Q: What does ML-DFT (r2SCAN) give for V24GaSi2Ag9Ir12 [Pmmm]?
A: The estimated energy band gap is 0.00 eV.

Task: estimate the ML-r2SCAN, from the Fermi surface result for Ag₂NbRuTi₁₂Zr₁₂ [Cmm2].
Answer: average Drude plasma frequency 2.21 eV